Estimates, from a fitted model

For each compound: ML-estimated elastic constant C11 [GPa]; ML-estimated melting point [kelvin]; ML-estimated incompressibility [GPa]
CeCo4Sb12 = 180, 1222, 92